# Learned estimates of DFT results for real and hypothetical materials (not first-principles results)

According to ML-DFT-r2SCAN, Ga5La3O14Zr (P321) has a largest piezoelectric shear constant d of 7.2 pC/N. At the ML-r2SCAN+rVV10 and r2SCAN level, K2CdSnSe2Te2 (Fmm2) shows a largest piezoelectric shear constant d of 13.0 pC/N. At the ML-r2SCAN+U+rVV10 and r2SCAN+U level, CoO2 (P63mc) shows a largest piezoelectric shear constant d of 2.50 pC/N. At the ML-DFT-r2SCAN level, Al4O15Sc2Si2Zr (Cmc21) shows a largest piezoelectric shear constant d of 1.95 pC/N. At the ML-DFT-r2SCAN level, GeNa2S4Sr (I222) shows a largest piezoelectric shear constant d of 35 pC/N. According to ML-r2SCAN+U and HSE06, AlVRuO6 (P42nm) has a largest piezoelectric shear constant d of 6.0 pC/N. According to ML-DFT-r2SCAN, CCdFO3Rb (P-6c2) has a largest piezoelectric shear constant d of 1.67 pC/N. At the ML-r2SCAN+U and HSE06 level, HfO6V2 (Cm) shows a largest piezoelectric shear constant d of 19.8 pC/N. According to ML-DFT-r2SCAN, Ba3CdF16Mg4 (Cm) has a largest piezoelectric shear constant d of 28.6 pC/N. According to ML-DFT-r2SCAN, Mg2Pd2S2SiZn (C2) has a largest piezoelectric shear constant d of 11.6 pC/N. According to ML-r2SCAN+rVV10 and r2SCAN, Cu2HfMnS4 (Cc) has a largest piezoelectric shear constant d of 9.2 pC/N. At the ML-DFT-r2SCAN level, Cl2MnO11Sb2 (P21) shows a largest piezoelectric shear constant d of 8.0 pC/N. According to ML-DFT-r2SCAN, La2O3 (P-421c) has a largest piezoelectric shear constant d of 9.8 pC/N. According to ML-DFT-r2SCAN, Ga2S7SiSr2 (P21) has a largest piezoelectric shear constant d of 9.9 pC/N. According to ML-r2SCAN+rVV10 and r2SCAN, LiSe2Tl (I-42d) has a largest piezoelectric shear constant d of 9.7 pC/N. At the ML-r2SCAN+rVV10 and r2SCAN level, Al3Te4Ti (P63mc) shows a largest piezoelectric shear constant d of 2.04 pC/N. At the ML-DFT-r2SCAN level, BaInSi4N7 (P63mc) shows a largest piezoelectric shear constant d of 1.30 pC/N. At the ML-r2SCAN+rVV10 and r2SCAN level, Al3InTe4 (P63mc) shows a largest piezoelectric shear constant d of 1.82 pC/N. According to ML-DFT-r2SCAN, CdI2O6 (P21) has a largest piezoelectric shear constant d of 52 pC/N. At the ML-r2SCAN+rVV10 and r2SCAN level, Ag2MgO2Se2Sn (Fmm2) shows a largest piezoelectric shear constant d of 23.6 pC/N. At the ML-DFT-r2SCAN level, Zn(BrO3)2 (P21) shows a largest piezoelectric shear constant d of 33.5 pC/N. At the ML-DFT-r2SCAN level, SrSnAsP (Cc) shows a largest piezoelectric shear constant d of 46 pC/N. According to ML-DFT-r2SCAN, PSbSiZn (Cc) has a largest piezoelectric shear constant d of 2.25 pC/N. According to ML-r2SCAN+rVV10 and r2SCAN, HgTe2Zn (Pmn21) has a largest piezoelectric shear constant d of 4.3 pC/N.